# Estimates from a network trained on simulations for real and hypothetical materials (not first-principles results)

ML-r2SCAN predicts that HfZn2 on 6H-SiC(0001) has a specific interfacial energy of 0.92 J m-2.
ML-r2SCAN predicts that RhIn on CdS(000-1) has a specific interfacial energy of 0.72 J m-2.